Al2Ca3As4 in C2/c, #15, Al antisite on the Ca site | ML-DD-RSH-CAM (remark: further charges may be stable) | E(1+/0) - E_VBM: 0.99 eV
ErS/AlN(000-1) interface | ML-DFT-r2SCAN | interfacial energy σ: 1.24 J m⁻²
Sc4GdMgO8 in Pmn21, #31, (0 1 1) slab | ML-DFT-r2SCAN | surface formation energy: 1.28 J m⁻²
Au2MgS2 in I-42d, #122, vacant Au site, at the allowed chemical potentials that minimize its formation energy | ML-r²SCAN with HSE06 band edges (remark: further charges may be stable) | formation energy for EF in the middle of the band gap: 0.34 eV
CaV2O6 in C2/m, C on O's site | ML-r²SCAN with HSE06 band edges (remark: further charges may be stable) | E(0/1-) - E_VBM: 3.38 eV
amorphous SiO2/HfO2 with an oxide layer of 75% Y and 25% Ta | ML-DFT-r2SCAN (remark: a learned potential made the glass; this method failed a lab check; the HfO2 is largely crystalline) | threshold voltage shift: -0.284 V
CaSrSiSe4 in P21/m, #11, (0 0 1) slab | ML-r²SCAN+rVV10 | surface formation energy: 0.47 J m⁻²
Co6Hf5Sc in Immm, #71 | ML-DFT-r2SCAN | shear modulus of elasticity: 85 GPa
Sn11Ba9O30 in P1, #1 | ML-DFT-r2SCAN | conduction-band effective mass: 0.32 m0
IrRuMgO6 in P-31c, #163 | ML-DFT-r2SCAN | bulk modulus B: 159 GPa
Zn2MnPN4 in I-42m | ML-r²SCAN+rVV10 | formation energy per atom: -0.46 eV atom⁻¹
Pb2CoLa6 in Fm-3m, #225 | ML-DFT-r2SCAN | shear modulus of elasticity: 21.7 GPa
BaSm4Si3O12Se in P63, (10-11) surface | ML-DFT-r2SCAN (remark: 4f levels left out) | VBM depth below vacuum: 4.73 eV
RhY2Si in Amm2, #38, neutral vacant Si site, Si-rich regime | ML-DFT-r2SCAN | E_form: 2.48 eV
amorphous SiBCH (atomic ratio Si:B:C:H = 6:52:28:14, mass density 2.004 g cm⁻³) | ML-r²SCAN+rVV10 (remark: a learned potential made the glass) | formation energy E_f: 0.24 eV atom⁻¹
Bi4Ni4Ti3 in I-42m, #121, temperature: 300 K | ML-r²SCAN+rVV10 | phonon thermal conductivity of the isotopically pure crystal: 8.4 W/(m K)
AlP(110) contacted by Nb(111) | ML-r²SCAN+rVV10 with HSE06 band edges (remark: this method failed a lab check) | ΦBn: 0.67 eV
MnLa3Sb5 in P63/mcm, #193, (10-10) slab | ML-r²SCAN+rVV10 | WF: 3.48 eV
SrTiO3/Ca0.5Pb0.5SnO3 heterojunction, pseudomorphic on LaAlO3(001) | an ML model of a dielectric-dependent hybrid + SOC (remark: this method failed a lab check) | CBM of the second layer relative to the first layer: 0.80 eV
InCd2AgS4 in I-42m, #121, neutral vacant S site, S-rich regime | ML-DFT-r2SCAN | E_form: 2.50 eV
Al3Hf4Y2N3 in C2/c, #15, (0 1 0) slab | ML-DFT-r2SCAN | WF: 3.36 eV
amorphous silicon tantalum yttrium oxynitride (Si0.44Ta0.36Y0.2O1.314N0.511) | ML-DFT-r2SCAN (remark: a learned potential made the glass) | predicted energy gap including band tails: 2.84 eV
CuAg2BaF6 in P21/c, #14, (0 0 1) slab | ML-DFT-r2SCAN | surface formation energy: 0.43 J m⁻²
amorphous Al59Sr26Si15 oxide | ML-DFT-HSE06 (remark: a learned potential made the glass) | predicted energy gap including band tails: 5.13 eV
crystalline Ta3Ni on amorphous HfO2 | ML-DFT-r2SCAN (remark: a learned potential made the glass; this method failed a lab check) | WF_eff: 3.82 eV
V/Ga2AsSb(001) interface | ML-DFT-r2SCAN | interfacial energy σ: 0.36 J m⁻²
iridium in Fm-3m, #225, Ag as a dilute alloying solute | ML-DFT-r2SCAN | enthalpy of solution from the pure element: 1.61 eV
V(110) on MgWO4(−111) (wolframite structure) | ML-r²SCAN+rVV10 (remark: this method failed a lab check) | interfacial cleavage energy: 2.61 J m⁻²
Ga2BeSc4O10 in P-1, #2 | ML-DFT-r2SCAN | ε∞ (r2SCAN): 4.05
amorphous Si0.5Al0.26Hf0.24O1.87 | ML-r²SCAN+rVV10 (remark: a learned potential made the glass) | Young's modulus: 90 GPa
1L-BiOBr in contact with Ru(11-20) | ML-r²SCAN+rVV10 with HSE06 band edges (remark: this method failed a lab check) | ΦBn: -0.52 eV
Sn(100) on Sr-ended SrZrO3(101) (orthorhombic perovskite structure) | ML-r²SCAN+rVV10 with HSE06 band edges | ΦBn: 1.56 eV